Estimates, from a fitted model

Recall: the ML-estimated hardness of Mn2.66Pb0.2Ir4.8C2 is 6.5 GPa.